{"formula": "C7H5O2Cl (chlorobenzoic acid)", "sg": "P-1", "xc": "ML-r2SCAN", "average lattice thermal conductivity κL at room temperature without isotope scattering (Boltzmann transport equation, r2SCAN) [W/(m·K)]": 1.69}
{"formula": "PdLi8O6", "sg": "R-3", "case": "at T = 300 K", "xc": "ML-r2SCAN", "isotopically pure lattice thermal conductivity [W/(m·K)]": 5.6}
{"formula": "Al5Sc7N12", "sg": "Cmcm", "case": "at T = 300 K", "xc": "ML-r2SCAN", "isotopically pure lattice thermal conductivity [W/(m·K)]": 9.7}
{"formula": "Zn2HgSe3", "sg": "Cc", "case": "at T = 300 K", "xc": "ML-r2SCAN", "isotopically pure lattice thermal conductivity [W/(m·K)]": 1.52}
{"formula": "Ta3AlN6", "sg": "Pnma", "case": "at T = 300 K", "xc": "ML-r2SCAN", "isotopically pure lattice thermal conductivity [W/(m·K)]": 5.8}
{"formula": "SnCa3Te4", "sg": "R-3m", "case": "temperature: 300", "xc": "ML-r2SCAN", "average lattice thermal conductivity κL at room temperature without isotope scattering (Boltzmann transport equation, r2SCAN) [W/(m·K)]": 1.81}
{"formula": "CdNaAs", "sg": "P4/nmm", "case": "temperature: 300", "xc": "ML-r2SCAN", "average lattice thermal conductivity κL at room temperature without isotope scattering (Boltzmann transport equation, r2SCAN) [W/(m·K)]": 1.49}
{"formula": "HfCuY2O6", "sg": "P2_1/c", "case": "at T = 300 K", "xc": "ML-r2SCAN", "isotopically pure lattice thermal conductivity [W/(m·K)]": 3.21}
{"formula": "MgAl2Te4", "sg": "I-42m", "xc": "ML-r2SCAN+rVV10", "average lattice thermal conductivity κL at room temperature without isotope scattering (Boltzmann transport equation, r2SCAN) [W/(m·K)]": 7.9}
{"formula": "V4Co5Sb5", "sg": "I-4", "case": "at 300 K", "xc": "ML-r2SCAN", "isotopically pure lattice thermal conductivity [W/(m·K)]": 13.0}
{"formula": "MnNaAs", "sg": "P4/nmm", "case": "at T = 300 K", "xc": "ML-r2SCAN+rVV10", "isotopically pure lattice thermal conductivity [W/(m·K)]": 5.0}
{"formula": "RuNiSrO6", "sg": "C2", "case": "at T = 300 K", "xc": "ML-r2SCAN+U", "isotopically pure lattice thermal conductivity [W/(m·K)]": 4.6}